According to ML-r2SCAN meta-GGA, Sr3Ca3HPb2AuO10 (space group P21/c) (at 300 K) has a lattice thermal conductivity along the c axis of 1.70 W/mK.